- LaLuO3/SrSnO3 heterojunction on a (001) SrHf0.75Ti0.25O3 substrate: an ML model of a dielectric-dependent hybrid + SOC (remark: this method failed a lab check) hole barrier from the first layer into the second 1.12 eV
- PbZrO3/SrTi0.75Ge0.25O3 heterojunction on a (001) SrZrO3 substrate: an ML model of a dielectric-dependent hybrid + SOC (remark: this method failed a lab check) hole barrier from the first layer into the second 0.44 eV
- CaSnO3/BiGa0.5In0.5O3 heterojunction on a (001) La0.5Y0.5Ga0.25Sc0.75O3 substrate: an ML model of a dielectric-dependent hybrid + SOC (remark: this method failed a lab check) hole barrier from the first layer into the second -1.66 eV
- β-In0.25Ga1.75O3/β-Al0.5In0.5GaO3 heterojunction on a (010) β-Al0.75Ga1.25O3 substrate: an ML model of a dielectric-dependent hybrid + SOC (remark: this method failed a lab check) hole barrier from the first layer into the second -0.26 eV
- LaInO3/SrHfO3 heterojunction on a (001) Ba0.5Pb0.5SnO3 substrate: an ML model of a dielectric-dependent hybrid + SOC (remark: this method failed a lab check) hole barrier from the first layer into the second 0.63 eV
- BaSnO3/LaLu0.75Y0.25O3 heterojunction on a (001) KTaO3 substrate: an ML model of a dielectric-dependent hybrid + SOC (remark: this method failed a lab check) hole barrier from the first layer into the second -1.15 eV
- LaSc0.5Y0.5O3/SrSn0.75Ti0.25O3 on SrTiO3(001): an ML model of a dielectric-dependent hybrid + SOC (remark: this method failed a lab check) hole barrier from the first layer into the second 0.55 eV
- Sr0.5Ca0.5SnO3/Na0.5Ag0.5TaO3 heterojunction on a (001) KTaO3 substrate: an ML model of a dielectric-dependent hybrid + SOC (remark: this method failed a lab check) hole barrier from the first layer into the second -1.08 eV
- β-Al1.5Ga0.5O3/β-Ga2O3 heterojunction on a (010) β-Ga2O3 substrate: an ML model of a dielectric-dependent hybrid + SOC (remark: this method failed a lab check) hole barrier from the first layer into the second -0.12 eV
- CaSnO3/LaScO3 heterojunction on a (001) KNbO3 substrate: an ML model of a dielectric-dependent hybrid + SOC (remark: this method failed a lab check) hole barrier from the first layer into the second -0.86 eV
- KTaO3/LaGa0.5Sc0.5O3 heterojunction on a (001) NaSbO3 substrate: an ML model of a dielectric-dependent hybrid + SOC (remark: this method failed a lab check) hole barrier from the first layer into the second -0.24 eV
- SrSnO3/KTaO3 on SrZrO3(001): an ML model of a dielectric-dependent hybrid + SOC (remark: this method failed a lab check) hole barrier from the first layer into the second -0.56 eV
- PbSn0.5Ti0.5O3/LaScO3 heterojunction on a (001) SrTiO3 substrate: an ML model of a dielectric-dependent hybrid + SOC (remark: this method failed a lab check) hole barrier from the first layer into the second 0.80 eV
- β-Al0.75Ga1.25O3/β-Al1.5In0.5O3 heterojunction on a (−201) β-Al0.5In0.25Ga1.25O3 substrate: an ML model of a dielectric-dependent hybrid + SOC (remark: this method failed a lab check) hole barrier from the first layer into the second 0.00 eV
- β-Al0.75In0.25GaO3/β-AlGaO3 heterojunction on a (−201) β-Al1.5Ga0.5O3 substrate: an ML model of a dielectric-dependent hybrid + SOC (remark: this method failed a lab check) hole barrier from the first layer into the second 0.34 eV
- K0.5Na0.5NbO3/AgTa0.25Nb0.75O3 heterojunction on a (001) Y0.5Bi0.5Ga0.25Lu0.75O3 substrate: an ML model of a dielectric-dependent hybrid + SOC (remark: this method failed a lab check) hole barrier from the first layer into the second -0.48 eV
- SrSnO3/KTaO3 heterojunction on a (001) KTaO3 substrate: an ML model of a dielectric-dependent hybrid + SOC (remark: this method failed a lab check) hole barrier from the first layer into the second -0.44 eV
- β-Ga2O3/β-AlIn0.25Ga0.75O3 heterojunction on a (010) β-Al0.25In0.25Ga1.5O3 substrate: an ML model of a dielectric-dependent hybrid + SOC (remark: this method failed a lab check) hole barrier from the first layer into the second 0.09 eV
- β-Al0.75In0.5Ga0.75O3/β-Al0.25In0.25Ga1.5O3 heterojunction on a (010) β-Al0.75In0.25GaO3 substrate: an ML model of a dielectric-dependent hybrid + SOC (remark: this method failed a lab check) hole barrier from the first layer into the second 0.03 eV
- Ba0.5Ca0.5Zr0.75Hf0.25O3/KNbO3 heterojunction on a (001) Ba0.5Sr0.5Zr0.75Sn0.25O3 substrate: an ML model of a dielectric-dependent hybrid + SOC (remark: this method failed a lab check) hole barrier from the first layer into the second -0.71 eV
- β-AlGaO3/β-Al1.5In0.25Ga0.25O3 on β-Al0.75Ga1.25O3(001): an ML model of a dielectric-dependent hybrid + SOC (remark: this method failed a lab check) hole barrier from the first layer into the second 0.13 eV
- β-In0.25Ga1.75O3/β-Al0.5In0.5GaO3 on β-Ga2O3(−201): an ML model of a dielectric-dependent hybrid + SOC (remark: this method failed a lab check) hole barrier from the first layer into the second -0.27 eV
- K0.5Ag0.5TaO3/PbZr0.25Ge0.75O3 heterojunction on a (001) SrHf0.25Ti0.75O3 substrate: an ML model of a dielectric-dependent hybrid + SOC (remark: this method failed a lab check) hole barrier from the first layer into the second -0.58 eV
- β-In0.25Ga1.75O3/β-AlIn0.5Ga0.5O3 heterojunction on a (010) β-Al0.75In0.25GaO3 substrate: an ML model of a dielectric-dependent hybrid + SOC (remark: this method failed a lab check) hole barrier from the first layer into the second 0.02 eV